Values estimated by a neural network for materials that may not exist:

compound & space group & theory & maximum plasma energy ħω_p [eV] \\
\hline
Mn₄NbZr & No. 12 & ML-r²SCAN & 2.23 \\
Gd₃CaN₄ & No. 29 & ML-r²SCAN & 2.23 \\
In₂IrTi₆ & No. 189 & ML-r²SCAN & 2.31 \\
Pd₂YGe₂ & No. 139 & ML-r²SCAN & 6.52 \\
Sc2RuIn & P4/mmm & ML-r²SCAN & 4.56 \\
Bi₃Au₇ & No. 12 & ML-r²SCAN & 5.20 \\
Ba8RhN2 & C2/m & ML-r2SCAN+rVV10 & 1.51 \\
Sn₂Mg₅Ca & No. 71 & ML-r²SCAN & 3.13 \\
Bi₂La₄PS & No. 74 & ML-r2SCAN+rVV10 & 2.87 \\
AgCa₃Te₂O₉ & No. 5 & ML-r²SCAN & 1.81 \\
Ca3Mg2Si4 & C2/m & ML-r²SCAN & 2.51 \\
La₃Sb₃Pd₆Au₈ & No. 12 & ML-r²SCAN & 3.95 \\
CrTaB4 & Cmmm & ML-r²SCAN & 4.30 \\
ZnTiNb & No. 194 & ML-r²SCAN & 5.11 \\
RuHoB₄ & No. 55 & ML-r²SCAN & 3.16 \\
CuRhAsO6 & P-31c & ML-r²SCAN & 1.47 \\